Properties predicted by machine learning for real and hypothetical materials (not calculations)

cubic SnTe (100)/tetragonal SrHBr (001)
functional: ML-r2SCAN+rVV10 with HSE06 band edges
valence-band offset (film minus the substrate): 2.94 eV

amorphous Sb50Ge13Te14Se23
functional: ML-r2SCAN+rVV10
remark: a learned potential made the glass
E_form: 0.00 eV/atom